Values estimated by a neural network (not calculations).

With ML-r²SCAN, we obtain for cubic ZrRuSe [F-43m, #216] a low-frequency dielectric constant of 27.0.